Learned estimates of DFT results (not simulated directly):

formula	symmetry	theory	net magnetic moment μ [μB/atom]
triclinic Bi$_{8}$In$_{3}$RuTa$_{3}$WO$_{28}$	P1	ML-HSE06 hybrid DFT	0.001
cubic Ca$_{4}$Te$_{3}$S	I23	ML-r2SCAN+rVV10	0.000